Estimates for ideal, clean interfaces

monoclinic Ga2Se3 (010) with a tetragonal ZrAl3 (001) overlayer by surrogate r2SCAN+rVV10 (remark: this method failed a lab check: work of separation) → W_sep 1.1 J/m2
bcc W (100) with a hexagonal NbAu2 (10-10) overlayer by surrogate r2SCAN+rVV10 → W_sep 5.2 J/m2
trigonal SrMg2As2 (0001) with a C15 ZrW2 (100) overlayer by surrogate r2SCAN+rVV10 (remark: this method failed a lab check: work of separation) → W_sep 2.5 J/m2
hexagonal WC (10-10) with a hexagonal PtSn (10-11) overlayer by surrogate r2SCAN+rVV10 → W_sep 2.8 J/m2
triclinic CaGe2O5 (100) with a tetragonal FePd (101) overlayer by surrogate r2SCAN+rVV10 (remark: this method failed a lab check: work of separation) → W_sep 1 J/m2
rock-salt HoS (100) with a cubic ZrRh3 (100) overlayer by surrogate r2SCAN+rVV10 → W_sep 3 J/m2
cubic PbTe (110) with a hexagonal Ti2AlC (0001) overlayer by surrogate r2SCAN+rVV10 (remark: this method failed a lab check: work of separation) → W_sep 2.1 J/m2
Pm-3m ZrRu(100) on R-3m CuAlO2(01-12) by surrogate r2SCAN+rVV10 (remark: this method failed a lab check: work of separation) → W_sep 2.2 J/m2
Cmcm TiSi2(021) on Cmcm TaB(010) by surrogate r2SCAN+rVV10 → W_sep 4.5 J/m2
hexagonal Co (10-11) with a hexagonal LaCu2 (0001) overlayer by surrogate r2SCAN+rVV10 → W_sep 3.1 J/m2
tetragonal Nb4N5 (001) with a cubic YSb (100) overlayer by surrogate r2SCAN+rVV10 → W_sep 1.1 J/m2
Fm-3m Au(111) on I41/amd ScPO4(100) by surrogate r2SCAN+rVV10 (remark: this method failed a lab check: work of separation) → W_sep 0.5 J/m2
hexagonal Be (0001) with a rhombohedral NiS (11-20) overlayer by surrogate r2SCAN+rVV10 → W_sep 1.9 J/m2
SiO2 (101) [P41212] with a bcc Li (111) overlayer by surrogate r2SCAN+rVV10 (remark: this method failed a lab check: work of separation) → W_sep 3.2 J/m2
C15 HfMo2 (100) with a tetragonal Hf3Te2 (001) overlayer by surrogate r2SCAN+rVV10 → W_sep 2.1 J/m2
tetragonal NbPd3 (112) with a cubic ThN (100) overlayer by surrogate r2SCAN+rVV10 → W_sep 2.7 J/m2
monoclinic Cu2SiS3 (010) with a cubic TiNiSn (110) overlayer by surrogate r2SCAN+rVV10 → W_sep 2 J/m2
zinc-blende ZnTe (110) with an orthorhombic Ni2Ge (100) overlayer by surrogate r2SCAN+rVV10 (remark: this method failed a lab check: work of separation) → W_sep 1 J/m2
cubic HfB12 (100) with a fcc Al (111) overlayer by surrogate r2SCAN+rVV10 → W_sep 2.7 J/m2
orthorhombic TiGe2 (001) with a hexagonal Ti (0001) overlayer by surrogate r2SCAN+rVV10 → W_sep 4.4 J/m2
Cmcm Sr3Sn2O7(100) on Fm-3m SrO(100) by surrogate r2SCAN+rVV10 → W_sep 0.6 J/m2
cubic RbAu (110) with an orthorhombic BiInO3 (010) overlayer by surrogate r2SCAN+rVV10 → W_sep 0.8 J/m2
orthorhombic SrHfO3 (001) with an orthorhombic YGe (001) overlayer by surrogate r2SCAN+rVV10 (remark: this method failed a lab check: work of separation) → W_sep 1.4 J/m2
cubic LiCl (100) with a tetragonal PtS (112) overlayer by surrogate r2SCAN+rVV10 → W_sep 0.4 J/m2